Calculated results with some random noise added

Formula, Symmetry, Case, Method, Remark, Trap level E_t − E_v (-1/-3) [eV]
monoclinic hafnium oxide, "P2₁/c, no. 14", vacancy–lithium complex (V_Hf–Liᵢ), approximate HSE06, the atom fills the vacancy, 1.73